According to ML-r2SCAN+rVV10 with HSE06 band edges, cubic GeTe(110) grown on tetragonal PbTiO$_{3}$(100) has a valence band discontinuity ΔE$_{v}$ (positive if higher in GeTe) of 2.11 eV.

According to ML-r2SCAN+rVV10, Sr$_{2}$Te$_{2}$I (C2/c) (remark: without LO-TO splitting) has a highest-frequency Γ mode without LO–TO splitting of 154 1/cm.

According to ML-r2SCAN+rVV10, a-P$_{2}$O$_{5}$-SiO$_{2}$-Lu$_{2}$O$_{3}$-WO$_{3}$ (molar ratio 63.2:23.9:7.7:5.1) (remark: a learned potential made the glass) has a material density of 3.00 g/cm^3.

According to an ML model of the study of adsorption in HSE06+D4 (starting from r2SCAN's structures), the (10-11) surface of RePd5Nb3Sb9 (P-3) has an energy of adsorption of HCOO from the D4-corrected HSE06 hybrid functional of -2.00 eV.